Task: estimate the ML-hybrid DFT (HSE06) result for Hf2BaMgO6 (#15).
Answer: predicted least direct gap 5.73 eV

Task: estimate the ML-DFT (r2SCAN) result for AlNdH6 (#166) (remark: 4f levels left out).
Answer: predicted least direct gap 3.10 eV

Q: What does ML-r²SCAN+rVV10 give for RbGdBeS3 (Cmcm)?
A: The predicted least direct gap is 2.86 eV.

Task: estimate the ML-hybrid DFT (HSE06) result for RuZr6Br14 (#64).
Answer: predicted least direct gap 1.85 eV

Task: estimate the ML-DFT (r2SCAN) result for BiScO4 (#14).
Answer: predicted least direct gap 1.28 eV

Task: estimate the ML-r²SCAN+U result for Ti2NiNaO6 (#14).
Answer: predicted least direct gap 1.04 eV

Task: estimate the ML-hybrid DFT (HSE06) result for Sr3GeI2 (Immm).
Answer: predicted least direct gap 0.49 eV

Q: What does ML-DFT (r2SCAN) give for W2Ce2O9 (#36)?
A: The predicted least direct gap is 0.42 eV.

Task: estimate the ML-hybrid DFT (HSE06) result for ZnCo2O4 (P2/c).
Answer: predicted least direct gap 3.61 eV

Q: What does ML-DFT (r2SCAN) give for Ho3YS6 (#11) (remark: 4f levels left out)?
A: The predicted least direct gap is 1.35 eV.

Q: What does ML-hybrid DFT (HSE06) give for Ce2MgBa3S9 (#164)?
A: The predicted least direct gap is 0.98 eV.

Q: What does ML-hybrid DFT (HSE06) give for Cu3SrGe4O12 (#123)?
A: The predicted least direct gap is 3.83 eV.

Task: estimate the ML-r²SCAN+U result for Na3CrP2O8 (#12).
Answer: predicted least direct gap 3.54 eV

Task: estimate the ML-r²SCAN+U result for V2TiBa5SO16 (#5).
Answer: predicted least direct gap 2.77 eV

Q: What does ML-DFT (r2SCAN) give for Sn4Cu6Zn3SrTe3S12 (#4)?
A: The predicted least direct gap is 0.61 eV.

Task: estimate the ML-hybrid DFT (HSE06) result for Ba2GeS4 (#40).
Answer: predicted least direct gap 3.78 eV

Q: What does ML-hybrid DFT (HSE06) give for In2TlNbMnSeS6 (#2)?
A: The predicted least direct gap is 1.30 eV.

Task: estimate the ML-r²SCAN+rVV10 result for HfGe2N4 (R-3).
Answer: predicted least direct gap 2.91 eV

Q: What does ML-r²SCAN+U give for Ba3LaCrV2WO12 (P21)?
A: The predicted least direct gap is 0.84 eV.

Task: estimate the ML-r²SCAN+U result for NiLi6SrO12 (#113).
Answer: predicted least direct gap 1.23 eV

Q: What does ML-r²SCAN+U give for FeRa3SbO7 (#63)?
A: The predicted least direct gap is 2.44 eV.

Q: What does ML-hybrid DFT (HSE06) give for C23H32N4 (#1)?
A: The predicted least direct gap is 3.42 eV.

Task: estimate the ML-DFT (r2SCAN) result for Lu2HfO5 (P-1).
Answer: predicted least direct gap 4.63 eV

Task: estimate the ML-DFT (r2SCAN) result for Ca2WN3 (P-1).
Answer: predicted least direct gap 1.37 eV

Task: estimate the ML-r²SCAN+rVV10 result for Bi2Na3Cs3 (#156).
Answer: predicted least direct gap 0.38 eV

Q: What does ML-hybrid DFT (HSE06) give for RhBi2Li3Rb4K2Br18 (#2)?
A: The predicted least direct gap is 2.97 eV.

Task: estimate the ML-DFT (r2SCAN) result for Rb3H6SeS6Cl3 (#167).
Answer: predicted least direct gap 2.67 eV

Task: estimate the ML-hybrid DFT (HSE06) result for Ca3Re2AuF19 (P21212).
Answer: predicted least direct gap 2.50 eV

Q: What does ML-hybrid DFT (HSE06) give for Cu2Zr4SrBa3O14 (#113)?
A: The predicted least direct gap is 3.31 eV.

Task: estimate the ML-hybrid DFT (HSE06) result for SnZr10O21 (#2).
Answer: predicted least direct gap 3.49 eV

Q: What does ML-hybrid DFT (HSE06) give for LiRbSe (#194)?
A: The predicted least direct gap is 3.07 eV.

Q: What does ML-HSEsol give for MgHg4Te5 (#82)?
A: The predicted least direct gap is 0.55 eV.